# Predictions of a model fitted to DFT for known or invented materials (not first-principles results)

Calculations on monoclinic Ba1 Co1 O8 P2 (C2/m) with ML-r2SCAN+U shifted to the HSE06 gap yield a birefringence at 589 nm of 0.36.
Calculations on AgAl2Te3At (Cm) with ML-r2SCAN+rVV10 shifted to the HSE06 gap yield a birefringence at 589 nm of 0.096.
Calculations on orthorhombic potassium aluminum selenide KAl₄Se₇ (Pmn2₁) with ML-r2SCAN+rVV10 shifted to the HSE06 gap yield a birefringence at 589 nm of 0.158.
With ML-r2SCAN+U shifted to the HSE06 gap, we obtain for HgHfF6 (Immm) a birefringence at 589 nm of 0.026.